AlVSb2SeS5O (space group Cmcm) by ML-GW (G₀W₀@r²SCAN) -> predicted band gap with spin-orbit coupling 1.27 eV